Approximate values from a learned model for real and hypothetical materials (not simulated directly).

[ML-HSE06] orthorhombic ZnCaAl4O8 [Imm2]: optical index n = 1.7
[ML-r²SCAN shifted to the HSE06 gap] orthorhombic Tl2U3O8(VO3)4 [Pna2_1]: ideal solar cell efficiency η (thickness L = 0.5 μm, direct absorption) = 1 %
[ML-r²SCAN+rVV10] CuBi2S4 [Fd-3m]: longitudinal sound velocity = 3.9 km s⁻¹
[ML-r2SCAN] hexagonal HfCd2 [P6/mmm]: optical reflectivity R at 633 nm = 54 %